P63/mmc AuSn(10-11) on R-3m Sb2Te2Se(0001) was studied in ML-r2SCAN+rVV10 with HSE06 band edges (remark: this method failed a lab check), where its n-type Schottky barrier equals -0.24 eV. P42/mnm TaO2(100) on I-42m Cu2WS4(001) was studied in ML-r2SCAN+rVV10 with HSE06 band edges (remark: this method failed a lab check), where its n-type Schottky barrier equals 0.61 eV. Within ML-r2SCAN+rVV10 with HSE06 band edges, Fm-3m PaN(100) on P-3m1 CaMg2Bi2(10-11) (remark: this method failed a lab check) is found to have an n-type Schottky barrier of 0.22 eV. tetragonal Ti4O5(100) on a cubic AlAs(110) substrate was studied in ML-r2SCAN+rVV10 with HSE06 band edges (remark: this method failed a lab check), where its n-type Schottky barrier equals 0.88 eV. Pa-3 CuS2(100) on R-3m NaScO2(10-14), fit 2 was studied in ML-r2SCAN+rVV10 with HSE06 band edges (remark: this method failed a lab check), where its n-type Schottky barrier equals 4.62 eV. Within ML-r2SCAN+rVV10 with HSE06 band edges, C49 ZrSi2(021) on a tetragonal Ba2ZrO4(001) substrate (remark: this method failed a lab check) is found to have an n-type Schottky barrier of 0.94 eV. Within ML-r2SCAN+rVV10 with HSE06 band edges, hexagonal C(0001) on a rhombohedral RbSmO2(10-14) substrate, coincidence cell 3 (remark: this method failed a lab check; 4f levels left out) is found to have an n-type Schottky barrier of 4.03 eV. Within ML-r2SCAN+rVV10 with HSE06 band edges, Fm-3m ZrN(100) on R-3m BaTiF6(11-20) (remark: this method failed a lab check) is found to have an n-type Schottky barrier of 0.55 eV. hexagonal Be(10-10) on a cubic CaTe(100) substrate was studied in ML-r2SCAN+rVV10 with HSE06 band edges (remark: this method failed a lab check), where its n-type Schottky barrier equals 0.86 eV. orthorhombic WTe2(001) on a Ni2Sn(101) (Pnma) substrate was studied in ML-r2SCAN+rVV10 with HSE06 band edges (remark: this method failed a lab check), where its n-type Schottky barrier equals 0.67 eV. face-centered cubic Pt(110) on a NaCl-type KI(100) substrate was studied in ML-r2SCAN+rVV10 with HSE06 band edges (remark: this method failed a lab check), where its n-type Schottky barrier equals 2.03 eV. I4/mcm Mo5Si3(110) on Pnnm CaCl2(010) was studied in ML-r2SCAN+rVV10 with HSE06 band edges (remark: this method failed a lab check), where its n-type Schottky barrier equals 2.83 eV. Pm-3m LuMg(110) on F-43m GaP(100) was studied in ML-r2SCAN+rVV10 with HSE06 band edges (remark: this method failed a lab check), where its n-type Schottky barrier equals 1.24 eV. Within ML-r2SCAN+rVV10 with HSE06 band edges, P63/mmc Co(0001) on I41/amd NbBO4(110) (remark: this method failed a lab check) is found to have an n-type Schottky barrier of 0.62 eV. Fm-3m ZrC(100) on P4/nmm LiOH(001) was studied in ML-r2SCAN+rVV10 with HSE06 band edges (remark: this method failed a lab check), where its n-type Schottky barrier equals 2.09 eV. P4/mmm TiAl(110) on R-3m Sb2Te3(0001) was studied in ML-r2SCAN+rVV10 with HSE06 band edges (remark: this method failed a lab check), where its n-type Schottky barrier equals -0.23 eV. Within ML-r2SCAN+rVV10 with HSE06 band edges, orthorhombic NbB(001) on a monoclinic As2Se3(010) substrate (remark: this method failed a lab check) is found to have an n-type Schottky barrier of 1.17 eV. cubic ZrN(100) on a monoclinic BiSe2(100) substrate was studied in ML-r2SCAN+rVV10 with HSE06 band edges (remark: this method failed a lab check), where its n-type Schottky barrier equals 0.44 eV. trigonal PtSe2(0001) on an orthorhombic KO(010) substrate was studied in ML-r2SCAN+rVV10 with HSE06 band edges (remark: this method failed a lab check), where its n-type Schottky barrier equals 3.33 eV. Within ML-r2SCAN+rVV10 with HSE06 band edges, P63/mcm Zr5Si3(10-10) on Fddd InOF(100) (remark: this method failed a lab check) is found to have an n-type Schottky barrier of -0.53 eV. Within ML-r2SCAN+rVV10 with HSE06 band edges, rock-salt NbN(100) on an orthorhombic Al4CO4(010) substrate, coincidence cell 2 (remark: this method failed a lab check) is found to have an n-type Schottky barrier of 1.46 eV. Within ML-r2SCAN+rVV10 with HSE06 band edges, P6422 TaSi2(0001) on I41/amd ZrSiO4(100) (remark: this method failed a lab check) is found to have an n-type Schottky barrier of 1.66 eV. Within ML-r2SCAN+rVV10 with HSE06 band edges, orthorhombic PtGe(101) on a cubic CdS(110) substrate (remark: this method failed a lab check) is found to have an n-type Schottky barrier of 0.39 eV. Within ML-r2SCAN+rVV10 with HSE06 band edges, orthorhombic Pt2Ge3(001) on a B1 CdO(100) substrate (remark: this method failed a lab check) is found to have an n-type Schottky barrier of -0.99 eV.